A fitted model's guesses for known or invented materials (not calculations):

Calculations on ZrOSe [P2₁3] with ML-r2SCAN+U yield an electronic part of the relative permittivity (εel) of 8.0.